crystal & symmetry & case & functional & work function φ [eV] \\
\hline
Fe$_6$Co & No. 166 & (10-10) surface & ML-r2SCAN meta-GGA & 4.1 \\